Estimates from a network trained on simulations (not simulated directly).

- Sc₃GeTe₆Se₂ in R3: ML-optB86b-vdW magnetization M 0.000 μB per atom
- Li₇Be₆NiAg₉Pt in Pmm2: ML-DFT-r2SCAN magnetization M 0.000 μB per atom